# Learned estimates of DFT results for materials that may not exist (not simulated directly)

amorphous Ga51Zn49 oxide by ML-r²SCAN with HSE06's shift (remark: a learned potential made the glass; this method failed a lab check) → n (λ = 633 nm) 1.939
Bi2ClISe2 [P3m1, no. 156] by ML-r²SCAN+rVV10 shifted to the HSE06 gap → E_onset (direct absorption, α = 1/μm) 1.96 eV